At the ML-r²SCAN+rVV10 with HSE06 band edges level, CuBSe$_2$(103) with a TaC(100) overlayer (remark: this method failed a lab check) shows an electron Schottky barrier of 1.5 eV.